Estimated by a model fitted to DFT

Task: estimate the ML-predicted HSE06 result for the La interstitial in the +1 charge state in C (diamond-cubic).
Answer: rate-limiting migration barrier 3.12 eV